NpGe₂Sb₂ (103) (I4/mmm, #139) was studied in an ML model of the study of adsorption in HSE06+D4 (starting from r2SCAN's structures), where its E_ads(N) from HSE06+D4 equals -0.14 eV.

Within ML-DFT-r2SCAN, Ta₂Dy₆Ba (001) (C2/m, #12) is found to have an E_surf of 0.56 J/m2.

Within ML-DFT-HSE06, InAs₉N₁₆ (C2/c, #15) is found to have a high-frequency dielectric constant of 4.97.

Within ML-r2SCAN+D3, amorphous Si₂₂Ge₈Se₅₆S₁₄ (remark: a learned potential made the glass) is found to have an estimated band gap Eg excluding band-tail states of 2.15 eV.

Within ML-DFT-r2SCAN, amorphous Ca₅₂Ti₃₆Mg₆W₆ (remark: a learned potential made the glass) is found to have a formation energy E_f of 0.26 eV per atom.

an InₓAl₁₋ₓAs (x = 0.875)/AlAs₁₋ₓSbₓ (x = 0.8125) heterostructure, (110) orientation, at the in-plane lattice constant of InAs was studied in ML-HSE06+SOC (remark: this method failed a lab check), where its conduction band step from In₀.₈₇₅Al₀.₁₂₅As to AlAs₀.₁₈₇₅Sb₀.₈₁₂₅ equals 1.21 eV.

Within ML-DFT-HSE06, a zinc-for-silicon substitution in Ca₂TiSnSi₂O₁₀ (P-1, #2) (remark: further charges may be stable) is found to have an ε(-1/0) − Ev of 1.17 eV.

amorphous Si72P18Y10 oxynitride with 25% N was studied in ML-r2SCAN with HSE06's shift (remark: a learned potential made the glass; this method failed a lab check), where its estimated optical band gap Eg from the Tauc plot equals 5.41 eV.

Within ML-DFT-r2SCAN, Rb₂Pb₂Ge₂O₇ (P-3m1, #164) is found to have an effective hole mass of 4.8 m0.

a Ta₂Ti₂O₉ gate dielectric on Si was studied in ML-r2SCAN with hybrid band edges (remark: a learned potential made the glass; this method failed a lab check), where its conduction band step from Si to Ta₂Ti₂O₉ equals 0.33 eV.

Li₃Al₄AsS₆ (R3, #146) was studied in ML-DFT-r2SCAN, where its modulus of elasticity in shear equals 28.1 GPa.

Li7Zr2O9 (Cm) was studied in ML-DFT-HSE06, where its estimated band gap equals 3.76 eV.

Within ML-r2SCAN+rVV10, Pt₃Sn(111) bonded to LaGaO₃(120) (orthorhombic perovskite type) (remark: this method failed a lab check) is found to have a work of separation of 1.22 J/m2.

Within ML-DFT-HSE06, Hf₂TiO₅ (102) (P1, #1) (from the bulk band edges) is found to have a VBM depth below vacuum of 3.69 eV.

Within ML-DFT-r2SCAN, SrAg2RuF8 (P2/m) is found to have a bulk modulus of 44.8 GPa.

Within ML-DFT-r2SCAN, CsY2BiO6 (R-3) (remark: without LO-TO splitting) is found to have a maximum zone-center phonon frequency (no LO-TO splitting) of 599 cm⁻¹.

PtZn in contact with AlN(000-1) was studied in ML-r2SCAN with HSE06 band edges (remark: this method failed a lab check), where its electron barrier height equals 3.38 eV.

Within ML-r2SCAN+rVV10, amorphous 75.8TiO₂-19.3Ta₂O₅-5Al₂O₃ (mol%) (remark: a learned potential made the glass) is found to have a formation energy E_f of -3.19 eV per atom.

C₆H₁₀N₆O₄ (P-1, #2) was studied in ML-r2SCAN+rVV10, where its conduction-band effective mass equals 4.4 m0.

Within ML-DFT-r2SCAN, Pt alloyed with Re (T = 800 K) is found to have a grain-boundary segregation free energy ΔG_seg of 0.00 eV.

Within ML-DFT-r2SCAN, Y24Al7IrO48 (P1) is found to have an estimated band gap of 1.64 eV.

Within ML-DFT-HSE06, amorphous 91.3SiO₂-8.7Sc₂O₃ (mol%) (remark: a learned potential made the glass) is found to have an estimated energy gap including band tails of 5.86 eV.

BiAlTe₃ (101) (Cc, #9) was studied in an ML model of the study of adsorption in HSE06+D4 (starting from r2SCAN's structures), where its ΔE_ads(CO) at the HSE06-D4 level equals -0.48 eV.

Within ML-r2SCAN+U and HSE06, Pr₄Gd₃Mo₅O₂₁ (P4₁22, #91) is found to have a high-frequency dielectric constant of 5.26.